Wherever a method is named below, the value is a machine-learned estimate of what it would give, not a calculation or measurement. Some random noise has been added.

Density functional theory with surrogate HSE06 puts the binding energy (drop in energy from two distant neutral defects to one neutral pair) for a single Na interstitial as a nearest neighbour of one Sn atom in place of a host Ge atom in germanium at 0.5 eV.
For one Te atom in place of a host Si atom at the interface that Si(001) forms with amorphous Sn0.6Zn0.4O1.6 (remark: an idealized interface; a learned potential made the glass), the best-site segregation energy expected from surrogate r2SCAN is about -2.1 eV.
We consider one W atom in an interstitial position at the Ge(111) face beneath a layer of Gd5Si3 (remark: an idealized interface), for which the surrogate r2SCAN segregation energy (final minus initial energy as the dopant leaves the semiconductor interior for the best interface site) is -5.8 eV.
With exchange and correlation described by surrogate r2SCAN, the separation energy per unit area (after relaxation, impurity kept on the side that minimizes the energy) for a film of Ag(111) on baddeleyite-type HfO2(001) with an amount of H equivalent to 0.95 ML at the interface (remark: not checked against measurements) is 0.19 J/m².
In the case of an overlayer of CuPd(110) on rhombohedral perovskite-type LaAlO3(10-14) with H at 2/3 monolayer coverage at the buried interface (remark: this method failed a lab check: a work of adhesion's change between two substrates), the relaxed film-substrate work of separation from surrogate r2SCAN+rVV10 is 1.17 J/m².
